Estimates from a network trained on simulations:

Calculations on ScCdIn2 in P4/mmm with ML-r2SCAN+rVV10 yield a bulk modulus B0 of 73 GPa.
Calculations on CsNb3O8 in No. 11 with ML-r2SCAN yield an electronic dielectric permittivity εel (r2SCAN meta-GGA) of 3.84.
With ML-HSE06, we obtain for BaMgO2 in No. 152 an estimated Eg of 4.77 eV.
Calculations on CaV3Cu7W5 in No. 99 with ML-r2SCAN yield an enthalpy of formation of 0.06 eV per atom.
With ML-HSE06, we obtain for bromapatite (Ca5(PO4)3Br) an estimated Eg of 6.74 eV.
With ML-r2SCAN, we obtain for Li2Zn2S3 in No. 137 a me* of 0.29 m₀.
With ML-r2SCAN, we obtain for the Lu–Al exchange defect in Lu3AlO6 in No. 206 (charge: 0) a total energy change on exchanging the positions of two nearby atoms of 0.07 eV.
With an ML model of a dielectric-dependent hybrid with spin–orbit coupling, we obtain for LaAlO3/KTa0.75Sb0.25O3 on a (001) LaScO3 substrate (remark: this method failed a lab check) a valence band discontinuity ΔEv (positive if higher in LaAlO3) of 0.31 eV.
With ML-r2SCAN+D4, we obtain for GaSiGe2Te2Se in P63mc a bulk modulus B0 of 29.6 GPa.
With ML-r2SCAN, we obtain for Ba5In4Ge6Pt10 in No. 71 a room-temperature resistivity of 73 μΩ cm.
With ML-HSE06 with spin–orbit coupling, we obtain for MgS/In0.0625Al0.9375As0.5625P0.4375 on GaAs(110) (remark: this method failed a lab check) a valence band discontinuity ΔEv (positive if higher in MgS) of -2.13 eV.
With ML-r2SCAN+rVV10 with HSE06 band edges, we obtain for Na(110)/PbWO4(101) an electron Schottky barrier of 0.70 eV.
With ML-r2SCAN and r2SCAN+rVV10, we obtain for KNbCl6 in No. 15 a static dielectric constant ε0 of 8.3.
Calculations on monolayer GaSe on TiN(100) with ML-r2SCAN+rVV10 with HSE06 band edges (remark: this method failed a lab check) yield an electron Schottky barrier of 0.26 eV.
Calculations on a (102)-oriented Ti2TcAl surface in No. 123 with ML-r2SCAN yield an electron work function of 4.57 eV.
With ML-r2SCAN, we obtain for Ba4Sr3Ag in P4/mmm a bare plasma frequency ωpl of 2.02 eV.